# Learned estimates of DFT results for materials that may not exist

When tetragonal GaZn2Cr (P-4) is calculated with ML-r2SCAN, the plasma frequency is 3.07 eV.
When orthorhombic Cu2RhSc (Pma2) is calculated with ML-r2SCAN, the shear modulus is 48.8 GPa.
We ran ML-r2SCAN on amorphous Si0.76Na0.17B0.07O1.71 (remark: a learned potential made the glass) and found that its static dielectric constant is 4.64.
We ran ML-r2SCAN on monoclinic GaTlLa2Se3S3 (Pm) (temperature: 300 K) and found that its isotopically pure lattice thermal conductivity is 0.77 W/(m K).
We ran ML-r2SCAN on monoclinic Ag9Sn2Sb2Au3 (C2/m) and found that its bulk modulus is 87 GPa.
When strontium-site lithium (Li(Sr)) in orthorhombic strontium sulphate (SrSO4) (Pnma) is calculated with ML-r2SCAN with HSE06 band edges (remark: further charges may be stable), the transition level above valence band (0/-1) is 1.58 eV.
We ran ML-HSE06 on ScGaN2 (Pnma) and found that its predicted band gap is 3.11 eV.
We ran ML-r2SCAN on cubic AlHf3C4 (Pm-3m) and found that its shear modulus is 158 GPa.